Crystal, Case, Method, Remark, Transition level above valence band (+1/0) [eV]
orthorhombic silver selenogallate, Se_i defect, ML-HSE, further charges may be stable, 0.30